Estimates, from a fitted model

The ML-estimated highest phonon frequency of Hf$_{6}$Nd$_{6}$O$_{21}$S$_{6}$Tb$_{4}$ lies near 655 cm⁻¹.
The ML-estimated band gap of AgTi$_{0.92}$Si$_{0.08}$F$_{5}$ lies near 4.08 electron volts.
The ML-estimated energy of formation of NaCuBO$_{3}$ lies near -2.0 eV/atom.
The ML-estimated static relative permittivity of Hg$_{0.7}$Cu$_{0.3}$O lies near 11.4.
The ML-estimated energy of formation of NbV$_{0.049}$N$_{0.931}$ (space group Fm$\bar{3}$m, no. 225) lies near -1.1 eV/atom.
The ML-estimated shear modulus of CdBi lies near 13.9 GPa.
The ML-estimated volume modulus of Ba(InO$_{3}$)$_{4}$ [Im$\bar{3}$, no. 204] lies near 104 GPa.
The ML-estimated band gap of K$_{2}$Hg$_{3}$(SiS$_{4}$)$_{2}$ lies near 2.42 electron volts.